Estimates for ideal, clean interfaces

{"compound": "Fm-3m LaS(100) on R-3m Bi(01-12)", "method": "estimated r2SCAN+rVV10", "ideal work of separation [J/m^2]": 1.18}
{"compound": "P-43m Cu3VSe4(100) on Pbca ZnSb(100)", "method": "estimated r2SCAN+rVV10", "ideal work of separation [J/m^2]": 0.57}
{"compound": "CuAl2(101)/PdCoO2(0001) junction", "method": "estimated r2SCAN+rVV10", "ideal work of separation [J/m^2]": 4.85}
{"compound": "P6/mmm ThIr5(0001) on Pm-3m TbHg(111)", "method": "estimated r2SCAN+rVV10", "ideal work of separation [J/m^2]": 4.72}
{"compound": "film of Hf(0001) on Ta-ended Ta2AlC(0001)", "method": "estimated r2SCAN+rVV10", "remark": "this method has passed no lab check, and failed one on pairs that react", "ideal work of separation [J/m^2]": 4.75}
{"compound": "CoSi2(110)/TlCl(100) junction", "method": "estimated r2SCAN+rVV10", "remark": "this method failed a lab check: work of separation", "ideal work of separation [J/m^2]": 0.57}
{"compound": "PtS(110)/SnO2(100) junction", "method": "estimated r2SCAN+rVV10", "ideal work of separation [J/m^2]": 1.17}
{"compound": "Im-3m Nb(100) on Pm-3m TmIn3(100)", "method": "estimated r2SCAN+rVV10", "ideal work of separation [J/m^2]": 3.43}
{"compound": "film of Al3Sc(111) on TiB(210)", "method": "estimated r2SCAN+rVV10", "remark": "this method has passed no lab check, and failed one on pairs that react", "ideal work of separation [J/m^2]": 3.42}
{"compound": "film of Cd(0001) on Ca-ended CaSnO3(010)", "method": "estimated r2SCAN+rVV10", "remark": "this method failed a lab check: a work of adhesion's change between two substrates", "ideal work of separation [J/m^2]": 0.72}
{"compound": "R-3 MgPSe3(0001) on P-3m1 SnSe2(0001)", "method": "estimated r2SCAN+rVV10", "ideal work of separation [J/m^2]": 0.24}
{"compound": "TaN(10-10) (P-62m)/BeO(10-10) junction", "method": "estimated r2SCAN+rVV10", "remark": "this method failed a lab check: work of separation", "ideal work of separation [J/m^2]": 1.5}